Estimates, from a fitted model

For each compound: ML-estimated Vickers hardness H_V [GPa]; ML-estimated atomic volume Ω [Å³ per atom]; ML-estimated melting point [K]; ML-estimated bulk modulus [gigapascals]
B2Rh: 17.1, 8.9, 1800, 260
Ge$_{2}$As$_{2}$O: 4.71, 22, 960, 30.2
La$_{1.6}$Nd$_{0.4}$Pb$_{2}$O$_{7}$: 7.1, 14.7, 1700, 149
PbMn$_{6}$C$_{22}$N$_{22}$: 2.46, 16.9, 700, 28.1
ZrHf$_{4}$C$_{5}$ (space group Fm$\bar{3}$m): 27.1, 12.8, 3900, 235
Mn$_{2}$In$_{0.03}$Ga$_{0.97}$: 5.4, 13.2, 1300, 128
CoIn$_{2}$O$_{4}$: 8.3, 12.4, 2100, 177
Cd$_{3}$Br$_{2}$O$_{2}$: 1.40, 19.8, 1100, 56
Dy2Os2O7: 13.3, 12.1, 2100, 197
Bi$_{0.822}$Al$_{0.548}$Sb$_{0.55}$Pt: 4.29, 22, 1100, 108
CrHfSi: 10.4, 15.3, 2200, 153
Sn$_{3}$Cu$_{5}$Lu$_{3}$Ge$_{4}$: 3.84, 18.2, 1200, 95
SiSn$_{2}$Mo$_{5}$ (space group I4/mcm): 7.6, 16.2, 2000, 204
Hf0.55Nb0.45B2: 19.3, 9.4, 3400, 265
NiInS (space group P2$_{1}$3): 4.23, 16.9, 1100, 90
FeGd$_{3}$Si$_{12}$B$_{2}$: 8.1, 15.9, 1500, 122
F$_{3}$Sb$_{0.96}$Ta$_{0.04}$ (space group Ama2): 1.25, 16.6, 570, 16.6
CrMn$_{0.5}$Co$_{0.5}$Ni: 1.75, 11.8, 1500, 151
Sb$_{2}$H$_{24}$NiS$_{18}$: 0.80, 15.2, 490, 13.3
GdPAuSe$_{3}$: 2.05, 24, 1100, 47.4
Cr$_{2}$GdSi$_{2}$: 6.5, 16.7, 1800, 94
W$_{6}$Eu$_{2}$S$_{11}$: 5.3, 19.1, 1900, 90
Ti2Al0.3Sn0.7C: 4.07, 14.4, 2200, 153
SmEu$_{6}$CdB$_{4}$Pt$_{15}$: 5.2, 17.4, 1700, 142
Cu$_{1.5}$Li$_{0.5}$ZnSnS$_{4}$: 3.01, 20, 1200, 63
GaTa$_{4}$C$_{3}$: 5.9, 12.6, 2700, 258
MoTbNbC$_{3}$: 16.9, 12.4, 2500, 222
ZrRb$_{5}$P$_{3}$S$_{12}$: 1.23, 28, 1000, 16.7
Cs$_{1.1}$Cu$_{0.014}$Ni$_{0.126}$Bi$_{0.97}$Pt$_{0.83}$S$_{2.96}$: 1.22, 28, 1100, 24.2
Fe$_{2}$EuGe$_{2}$: 4.42, 17.7, 1400, 69
PdZn2: 3.67, 14.9, 1100, 119
B$_{6}$Pt: 23.6, 8.2, 1800, 232